# Learned estimates of DFT results for materials that may not exist

ML-r2SCAN, quasi-harmonic to first order run on PtSc4B (space group P4/mcc, No. 124) finished: mean linear thermal expansion at 300 K by r2SCAN = 10.5 10⁻⁶/K
ML-r²SCAN run on Sc3Ta2C4 (space group C2/m) finished: mean linear thermal expansion at 300 K = 5.7 ppm/K
ML-r2SCAN, quasi-harmonic to first order run on TcNi3 (space group Pm-3m) finished: mean linear thermal expansion at 300 K by r2SCAN = 9.7 10⁻⁶/K
ML-r2SCAN, quasi-harmonic to first order run on Al6TiMg (space group R-3, No. 148) finished: mean linear thermal expansion at 300 K by r2SCAN = 14.8 10⁻⁶/K